Machine-learning estimates, not calculations

Pnma Ni2Si(100) on Fm-3m Rh2P(100) / ML-estimated r²SCAN+rVV10 / work of separation per unit area 4.7 J/m2
Ti3AlC(100) [Pm-3m] covered by YZn(110) [Pm-3m] / ML-estimated r²SCAN+rVV10 / work of separation per unit area 2.7 J/m2
CuInSe2(101) [I-42d] covered by TiSi2(001) [Cmcm] / ML-estimated r²SCAN+rVV10 (remark: this method failed a lab check: work of separation) / work of separation per unit area 1.3 J/m2
HfB12(100) [Fm-3m] covered by PrCd(100) [Pm-3m] / ML-estimated r²SCAN+rVV10 / work of separation per unit area 3.8 J/m2
Bi2Ti4O11(20-1) [C2/c] covered by Ho2O2Se(0001) [P-3m1] / ML-estimated r²SCAN+rVV10 / work of separation per unit area 0.8 J/m2
TaB(010) [Cmcm] covered by YPt3(100) [Pm-3m] / ML-estimated r²SCAN+rVV10 / work of separation per unit area 5.4 J/m2
TiTe2(0001) [P-3m1] covered by VIr3(100) [Pm-3m] / ML-estimated r²SCAN+rVV10 / work of separation per unit area 2.1 J/m2
BaAg5(10-10) [P6/mmm] covered by Co(111) [Fm-3m] / ML-estimated r²SCAN+rVV10 / work of separation per unit area 2.2 J/m2
Al(111) [Fm-3m] covered by ScRh3(100) [Pm-3m] / ML-estimated r²SCAN+rVV10 / work of separation per unit area 5.5 J/m2
R-3m RbPrSe2(10-11) on Pmc21 AlGaN2(010) [wurtzite (10-10)] / ML-estimated r²SCAN+rVV10 / work of separation per unit area 0.7 J/m2
TiAl3(112) [I4/mmm] covered by LuMg(110) [Pm-3m] / ML-estimated r²SCAN+rVV10 / work of separation per unit area 2.7 J/m2
NbRuSb(110) [F-43m] covered by Cr2AlC(0001) [P63/mmc] / ML-estimated r²SCAN+rVV10 (remark: this method failed a lab check: work of separation) / work of separation per unit area 4.1 J/m2
MgI2(0001) [P-3m1] covered by Ti2N(110) [P42/mnm] / ML-estimated r²SCAN+rVV10 (remark: this method failed a lab check: work of separation) / work of separation per unit area 0.5 J/m2
P3121 Se(10-10) on I-42d CuGaSe2(110) / ML-estimated r²SCAN+rVV10 / work of separation per unit area 0.2 J/m2
AgAlTe2(101) [I-42d] covered by Mg(10-11) [P63/mmc] / ML-estimated r²SCAN+rVV10 (remark: this method failed a lab check: work of separation) / work of separation per unit area 1.1 J/m2
BaSnF6(10-10) [R-3] covered by CaMoO4(001) [I41/a] / ML-estimated r²SCAN+rVV10 / work of separation per unit area 0.7 J/m2
VB2(10-12) [P6/mmm] covered by V3Si(100) [Pm-3n] / ML-estimated r²SCAN+rVV10 / work of separation per unit area 4.5 J/m2
CuAlS2(110) [I-42d] covered by Ca2GeO4(010) [Pnma] / ML-estimated r²SCAN+rVV10 / work of separation per unit area 1.2 J/m2
Tb2O2Te(101) [I4/mmm] covered by Cs2S3(110) [Cmc21] / ML-estimated r²SCAN+rVV10 / work of separation per unit area 0.5 J/m2
CdTe(110) [F-43m] covered by TiTe2(0001) [P-3m1] / ML-estimated r²SCAN+rVV10 (remark: this method failed a lab check: work of separation) / work of separation per unit area 0.2 J/m2
Cu2CdSiS4(110) [Pmn21] covered by CaTi2O4(010) [Cmcm] / ML-estimated r²SCAN+rVV10 (remark: this method failed a lab check: work of separation) / work of separation per unit area 1.4 J/m2
P63/mcm Zr5Si3(10-10) on I4/mcm BaTe2(112) / ML-estimated r²SCAN+rVV10 (remark: this method failed a lab check: work of separation) / work of separation per unit area 2.1 J/m2
Sn2S3(001) [Pnma] covered by MnAs(10-10) [P63/mmc] / ML-estimated r²SCAN+rVV10 (remark: this method failed a lab check: work of separation) / work of separation per unit area 0.7 J/m2
Fe(110) [Im-3m] covered by Co2MnAl(110) [Fm-3m] / ML-estimated r²SCAN+rVV10 / work of separation per unit area 5.3 J/m2
GaS(0001) [P63/mmc] covered by BaMg2Bi2(10-11) [P-3m1] / ML-estimated r²SCAN+rVV10 / work of separation per unit area 0.3 J/m2
CdS(110) [F-43m] covered by Ag3Sn(100) [Pmmn] / ML-estimated r²SCAN+rVV10 (remark: this method failed a lab check: work of separation) / work of separation per unit area 0.8 J/m2
PtIn2(110) [Fm-3m] covered by PrMg(110) [Pm-3m] / ML-estimated r²SCAN+rVV10 / work of separation per unit area 2.1 J/m2
β-gallia-structured Ga2O3(010)/CuPd(110) interface / ML-estimated r²SCAN+rVV10 (remark: this method failed a lab check: a work of adhesion's change between two substrates) / interface separation energy 1.9 J/m2
Ba2TiO4(001) [P21/c] covered by CaZnF4(101) [I41/a] / ML-estimated r²SCAN+rVV10 / work of separation per unit area 0.9 J/m2
Xe(100) [Fm-3m] covered by Sc2O2S(0001) [P63/mmc] / ML-estimated r²SCAN+rVV10 / work of separation per unit area 0.2 J/m2
WSe2(0001) [P63/mmc] covered by Y4C5(010) [Pbam] / ML-estimated r²SCAN+rVV10 (remark: this method failed a lab check: work of separation) / work of separation per unit area 0.9 J/m2
CuAlTe2(110) [I-42d] covered by Ta2Se(001) [P4/nmm] / ML-estimated r²SCAN+rVV10 (remark: this method failed a lab check: work of separation) / work of separation per unit area 0.3 J/m2